Rough figures, taken from calculations and perturbed at random

Within approximate HSE06, Ge at a site normally held by Si next to O at an interstitial site in Si-I is found to have a pair binding energy (Ge_Si(0) + O_i(0) → Ge_Si–O_i(0)) of -0.01 eV.

Within approximate HSE06, a V_O vacancy in monoclinic ZrO2 (remark: at or just beyond a band edge in HSE06) is found to have a thermodynamic -1/-2 level above the valence band of 5.66 eV.

A vacant Ga site and Si substituting for Ga side by side in wurtzite GaN was studied in approximate HSE06, where its thermodynamic -1/-2 level above the valence band equals 2 eV.